{"formula": "V₂AlC (0001)/Al₆Ge₅ (101̄1) interface", "xc": "ML-r2SCAN+rVV10", "remark": "this method failed a lab check", "work of separation [J m⁻²]": 3.69}